Rough figures, taken from calculations and perturbed at random.

Our approximate HSE06+SOC estimate of the valence-band offset (In0.1875Al0.75Ga0.0625P minus GaAs) for the In0.1875Al0.75Ga0.0625P–gallium arsenide heterointerface on a (001) GaAs substrate is -0.87 eV.
The short answer is that the approximate DFT (r2SCAN) valence-band offset (InAs minus GaSb) for the interface of InAs grown on (001) GaSb is -0.38 eV.
The approximate r²SCAN (VASP, on a learned potential's structure, coarse mesh) number for the segregation energy normalized by the number of defects of structure II of the (100) Σ5 twist grain boundary in Mo containing a monovacancy on the tight site is about -1.97 eV.
Entry for chlorine on the tellurium site complexed with an interstitial hydrogen atom (Cl_Te–H_i) in zinc telluride (No. 216): approximate hybrid DFT (HSE06) (2+/0) charge transition level above the VBM = 0.3 eV.
The hole barrier height that approximate r²SCAN+rVV10 with HSE06 band edges assigns to a Co2AlSi2(01-11)/PZT 50/50 (110) [perovskite (100)] stack (remark: this method failed a lab check: a barrier's change between two metals on one substrate) is about 3.1 eV.
With the approximate hybrid DFT (HSE06) functional, the complex binding energy (neutral defects, > 0 is attractive) for oxygen on the phosphorus site complexed with silicon on the indium site (OP–SiIn) in cubic indium phosphide (No. 216) works out to about 1.31 eV.
As for gallium on the silicon site complexed with sulfur on the carbon site (GaSi–SC) in 4H-silicon carbide, the complex binding energy ((Ga_Si–S_C)[+] from Ga_Si[-] + S_C[2+], > 0 is attractive) with approximate DFT (r2SCAN) comes out at 1.7 eV.
The approximate hybrid DFT (HSE06) number for the complex binding energy (neutral defects, > 0 is attractive) of Sc on Al's site next to Ti on Al's site in wurtzite AlN (P63mc) is 0.3 eV.
Estimated (-/3-) charge transition level above the VBM for indium on the hafnium site complexed with tin on the hafnium site (InHf–SnHf) in monoclinic hafnium oxide (No. 14) (approximate PBE0): 4.76 eV.
For the complex binding energy ((F_O–N_O)[6+] from F_O[+] + N_O[5+], > 0 is attractive) of fluorine on the oxygen site complexed with nitrogen on the oxygen site (FO–NO) in HZO (No. 7, ordered alloy structure) (remark: the host may rearrange around F_O–N_O(+6); F_O–N_O(+6) may not be converged; the host may rearrange around N_O(+5); N_O(+5) may not be converged), approximate DFT (r2SCAN) yields about -0.64 eV.
The complex binding energy (neutral defects, > 0 is attractive) that approximate hybrid DFT (HSE06) assigns to Mg on Hf's site next to interstitial H in monoclinic HfO2 (P21/c) is 3.86 eV.
For titanium on the hafnium site complexed with an interstitial nitrogen atom (Ti_Hf–N_i) in m-hafnium oxide (remark: Ti_Hf–N_i can rearrange into a lower defect; N_i can rearrange into a lower defect), the approximate DFT (r2SCAN) complex binding energy ((Ti_Hf–N_i)[2+] from Ti_Hf[0] + N_i[2+], > 0 is attractive) is about 0.58 eV.
In the case of F on O's site next to N on O's site in HfSiO4 (I41/amd) (remark: the host may rearrange around F_O–N_O(-2)), the metastable (-/2-) charge transition level above the VBM from approximate DFT (r2SCAN) is 4.47 eV.
Entry for the 2D heterostructure molybdenum ditelluride/arsenene (remark: this method failed a lab check: barrier for holes): approximate r²SCAN+rVV10 with HSE06 band edges valence-band offset (arsenene minus MoTe2) = about -1.11 eV.
Property: barrier to long-range migration in three dimensions; system: nitrogen diffusing interstitially in silicon (No. 227, diamond-cubic, charge state -1); approximate DFT (r2SCAN) value: 0.45 eV.
Checked the approximate hybrid DFT (HSE06) metastable (0/-) charge transition level above the VBM for magnesium on the scandium site complexed with silicon on the scandium site (MgSc–SiSc) in cubic scandium oxide (No. 206) and got about 5.48 eV.
For Li on Mg's site next to Sc on Mg's site in MgO (Fm-3m), we find the approximate hybrid DFT (HSE06) complex binding energy (neutral defects, > 0 is attractive) to be 6.45 eV.
